Surrogate-model predictions

According to ML-predicted r2SCAN+rVV10, the rhombohedral NaInSe₂(011̄2)/cubic CdS(110) interface has a work of interfacial separation of 0.37 J/m^2. According to ML-predicted r2SCAN+rVV10, I4/mmm MoSi2(101) on I4/mcm Ta2Si(211) has a work of interfacial separation of 3.78 J/m^2. According to ML-predicted r2SCAN+rVV10, P42/nmc Nb4O5(100) on Fm-3m YP(100) has a work of interfacial separation of 2.05 J/m^2. According to ML-predicted r2SCAN+rVV10, the B2 NdCd(110)/monoclinic TiO(201̄) interface has a work of interfacial separation of 1.95 J/m^2. According to ML-predicted r2SCAN+rVV10, the tetragonal Ta₂Ni(211)/body-centered cubic K(111) interface has a work of interfacial separation of 1.13 J/m^2. According to ML-predicted r2SCAN+rVV10, the MgCu2-type ZrW₂(111)/hexagonal GaN(101̄0) interface (remark: this method failed a lab check: work of separation) has a work of interfacial separation of 3.39 J/m^2. At the ML-predicted r2SCAN+rVV10 level, F-43m ZnTe(110) on R-3m RbNdSe2(0001) shows a work of interfacial separation of 0.19 J/m^2. At the ML-predicted r2SCAN+rVV10 level, Fm-3m Pd(111) on P63/mmc Ta2AlC(0001) shows a work of interfacial separation of 5.63 J/m^2. According to ML-predicted r2SCAN+rVV10, Li(110) on KBr(110) (rock salt structure) (remark: this method failed a lab check: a work of adhesion's change between two substrates) has a work of separation (WoS) of 0.36 J/m^2. At the ML-predicted r2SCAN+rVV10 level, the CsCl-type TbMg(111)/monoclinic ZrSe₃(001) interface (remark: this method failed a lab check: work of separation) shows a work of interfacial separation of 2.5 J/m^2. According to ML-predicted r2SCAN+rVV10, the wurtz-stannite Cu₂MgSiSe₄(010)/cubic CdF₂(111) interface has a work of interfacial separation of 0.5 J/m^2. At the ML-predicted r2SCAN+rVV10 level, the tetragonal SrS₂(001)/hexagonal YCuO₂(112̄2) interface shows a work of interfacial separation of 1.2 J/m^2. At the ML-predicted r2SCAN+rVV10 level, the body-centered cubic W(111)/high-temperature hexagonal BaAl₂O₄(0001) interface (remark: this method failed a lab check: work of separation) shows a work of interfacial separation of 1.93 J/m^2. At the ML-predicted r2SCAN+rVV10 level, the hexagonal TaS₂(0001)/tetragonal Pt₃Ge(101) interface shows a work of interfacial separation of 1.7 J/m^2. According to ML-predicted r2SCAN+rVV10, the pyrite-type PdAs₂(100)/orthorhombic PtSi(100) interface has a work of interfacial separation of 2.11 J/m^2. At the ML-predicted r2SCAN+rVV10 level, the hexagonal WB₂(0001)/cubic YB₁₂(111) interface shows a work of interfacial separation of 8.67 J/m^2.